Properties predicted by machine learning for materials that may not exist (not first-principles results).

[ML-r2SCAN, of the electrons alone, at long wavelengths] CdB2O2(OH)4 [C2/m]: optical refractive index = 1.68
[ML-r2SCAN0, of the electrons alone, at long wavelengths] Li3Mg2SbO6 [C2/m]: optical refractive index = 1.71
[ML-r2SCAN+rVV10 and HSE06] lanthanum stannate (La2Sn2O7) [P21/m]: optical refractive index = 1.96
[ML-HSE06] vanadium(II) phosphate (V3(PO4)2) [P21/c]: optical refractive index = 1.73
[ML-HSE06, on the structure from r2SCAN+U, of the electrons alone, at long wavelengths] Y2HgO4 [C2/m]: optical refractive index = 2.01
[ML-HSE06] vanadium tribromide (VBr3) [P-1]: optical refractive index = 2.06
[ML-r2SCAN, of the electrons alone, at long wavelengths] Hf3TeS5 [P31m]: optical refractive index = 2.91
[ML-HSE06] HfMg4Sb2O11 [Fd-3m]: optical refractive index = 1.85
[ML-HSE06] NaMnScO3 [Fmm2]: optical refractive index = 1.93
[ML-r2SCAN+U] Hf6Co5Sn4O25 [P63/mmc]: optical refractive index = 2.08
[ML-PBEsol+U] Ag3GaSiO5 [P-4]: optical refractive index = 2.21
[ML-HSE06] BaCuNiF8 [P-3m1]: optical refractive index = 1.75
[ML-HSE06] Mg4Sc2Ga3P2N11 [I-4]: optical refractive index = 2.19
[ML-HSEsol, of the electrons alone, at long wavelengths] Ba3CdSc2Ta2O12 [Pn-3m]: optical refractive index = 2.09
[ML-r2SCAN] SrMgAsF [P4/nmm]: optical refractive index = 2.35
[ML-HSE06] KCsY2F8 [Cmcm]: optical refractive index = 1.456
[ML-HSE06] BaSrTi2F12 [Aem2]: optical refractive index = 1.522
[ML-HSE06] Ca5Ga2Si4Cl2O15 [R-3m]: optical refractive index = 1.70
[ML-r2SCAN, of the electrons alone, at long wavelengths] YbIG (Yb3Fe5O12): optical refractive index = 2.36
[ML-r2SCAN, of the electrons alone, at long wavelengths] molybdenum triselenide (MoSe3) [P-1]: optical refractive index = 3.38
[ML-HSE06] SrCuFeF7 [Cc]: optical refractive index = 1.531
[ML-HSE06] Na2La2Sn3O10 [I4/mmm]: optical refractive index = 1.89
[ML-r2SCAN+rVV10 and HSE06] KBeSb [P4/nmm]: optical refractive index = 2.69
[ML-r2SCANh, of the electrons alone, at long wavelengths] Sr2Sn3O8 [C2/m]: optical refractive index = 1.81
[ML-r2SCAN, of the electrons alone, at long wavelengths] GeB4O7 [P2/c]: optical refractive index = 1.86
[ML-r2SCAN] Ca4Zn3H14 [P-62m]: optical refractive index = 2.08
[ML-r2SCAN+U and HSE06] Mn2ScNiO6 [P1]: optical refractive index = 2.44
[ML-r2SCAN and r2SCAN+rVV10] Li2LuAtH6PtO7 [P-1]: optical refractive index = 1.90
[ML-r2SCAN and r2SCAN+rVV10] Ba3Ca3ZnCdP2S12 [R3m]: optical refractive index = 2.21
[ML-HSE06] HfIrSb [F-43m]: optical refractive index = 3.67
[ML-HSE06] Zr2Sn2W2O11 [Pbam]: optical refractive index = 2.31
[ML-HSE06] CuTiF6 [P2/m]: optical refractive index = 1.564